Surrogate-model predictions

ML-estimated r²SCAN+rVV10 predicts that Na(110)/SrO(110) (rock salt structure) (remark: this method failed a lab check: a work of adhesion's change between two substrates) has a work of separation of 0.81 J/m². ML-estimated r²SCAN+rVV10 gives P4/nmm HfSiS(001) on Fm-3m ThSe(100) a work of separation of 0.93 J/m². ML-estimated r²SCAN+rVV10 predicts that Mg(0001)/TiO2(110) (rutile structure) (remark: this method failed a lab check: a work of adhesion's change between two substrates) has a work of separation of 1.83 J/m². ML-estimated r²SCAN+rVV10 gives orthorhombic Pt2Ge3(100) on a hexagonal Ta2AlC(0001) substrate a work of separation of 4.04 J/m². ML-estimated r²SCAN+rVV10 predicts that tetragonal NbRu(110) on a tetragonal VNi3(001) substrate has a work of separation of 5.18 J/m². ML-estimated r²SCAN+rVV10 gives cubic Ac(100) on a W(110) (Im-3m) substrate a work of separation of 2.8 J/m². ML-estimated r²SCAN+rVV10 predicts that monoclinic CuAl(10-1) on an orthorhombic Sr2Ge(001) substrate (remark: this method failed a lab check: work of separation) has a work of separation of 1.68 J/m². ML-estimated r²SCAN+rVV10 predicts that cubic KI(100) on a monoclinic ScNbO4(110) substrate has a work of separation of 0.35 J/m². ML-estimated r²SCAN+rVV10 gives monoclinic SrBi2O4(100) on a cubic ScNiSb(110) substrate a work of separation of 1.07 J/m². ML-estimated r²SCAN+rVV10 gives I4/mmm In(101) on R3c BiFeO3(11-20) (remark: this method failed a lab check: work of separation) a work of separation of 0.98 J/m². ML-estimated r²SCAN+rVV10 gives tetragonal Pt2Si(101) on an orthorhombic ZrPtGe(001) substrate a work of separation of 3.61 J/m². ML-estimated r²SCAN+rVV10 gives Cu(001) on W-ended WC(0001) (tungsten carbide structure) (remark: this method has passed no lab check, and failed one on pairs that react) a work of separation of 4.48 J/m². ML-estimated r²SCAN+rVV10 gives hexagonal Tm(10-11) on a cubic CsBr(100) substrate (remark: this method failed a lab check: work of separation) a work of separation of 0.62 J/m². ML-estimated r²SCAN+rVV10 predicts that cubic Pt(110) on a cubic HfMo2(110) substrate has a work of separation of 5.76 J/m². ML-estimated r²SCAN+rVV10 predicts that cubic YRh2(100) on an orthorhombic HfGe2(001) substrate has a work of separation of 3.33 J/m². ML-estimated r²SCAN+rVV10 gives monoclinic CoGe(110) on a cubic Fe3Al(100) substrate a work of separation of 3.98 J/m². ML-estimated r²SCAN+rVV10 gives hexagonal NiSb(10-10) on a tetragonal Nb3B2(100) substrate a work of separation of 2.71 J/m². ML-estimated r²SCAN+rVV10 gives Fd-3m HfW2(110) on R-3 Mo3Te4(10-11) a work of separation of 2.49 J/m². ML-estimated r²SCAN+rVV10 gives hexagonal YCu5(10-10) on a hexagonal BN(0001) substrate (remark: this method failed a lab check: work of separation) a work of separation of 0.43 J/m². ML-estimated r²SCAN+rVV10 gives cubic TmIn3(110) on an orthorhombic BaAu2P4(001) substrate (remark: this method failed a lab check: work of separation) a work of separation of 1.8 J/m². ML-estimated r²SCAN+rVV10 gives Fm-3m Co2FeAl(110) on Fm-3m BaO(100) (remark: this method failed a lab check: work of separation) a work of separation of 0.73 J/m². ML-estimated r²SCAN+rVV10 gives tetragonal MoO2(101) on a cubic CoAl(110) substrate a work of separation of 2.55 J/m². ML-estimated r²SCAN+rVV10 gives Fm-3m ScSe(100) on P-6m2 ZrTe(11-20) a work of separation of 1.14 J/m². ML-estimated r²SCAN+rVV10 predicts that W(100) (Im-3m) on a trigonal SrMg2As2(0001) substrate (remark: this method failed a lab check: work of separation) has a work of separation of 2.42 J/m². ML-estimated r²SCAN+rVV10 gives P63mc CdS(0001)B on P-62m CaAgAs(10-10) a work of separation of 1.33 J/m². ML-estimated r²SCAN+rVV10 predicts that tetragonal TaO2(100) on a monoclinic SrAl4O7(110) substrate (remark: this method failed a lab check: work of separation) has a work of separation of 2.25 J/m². ML-estimated r²SCAN+rVV10 gives cubic LaB6(111) on a hexagonal SrAg5(0001) substrate a work of separation of 1.6 J/m². ML-estimated r²SCAN+rVV10 predicts that tetragonal WSi2(101) on a trigonal SiTe2(0001) substrate has a work of separation of 1.16 J/m². ML-estimated r²SCAN+rVV10 predicts that orthorhombic Nb2C(100) on a monoclinic MgWO4(010) substrate (remark: this method failed a lab check: work of separation) has a work of separation of 2.08 J/m². ML-estimated r²SCAN+rVV10 gives CoAl(110)/ZrN(110) (rock salt structure) (remark: this method has passed no lab check, and failed one on pairs that react) a work of separation of 3.23 J/m². ML-estimated r²SCAN+rVV10 gives Pd(111)/Al-terminated V2AlC(0001) (211 MAX structure) (remark: this method has passed no lab check, and failed one on pairs that react) a work of separation of 4.93 J/m². ML-estimated r²SCAN+rVV10 predicts that hexagonal ZrB2(0001) on a rhombohedral B6As(0001) substrate (remark: this method failed a lab check: work of separation) has a work of separation of 5.35 J/m².